Within ML-r2SCAN, RaScPtIO₈ (space group Pmn2₁, no. 31) is found to have an effective mass of holes of 6 m0.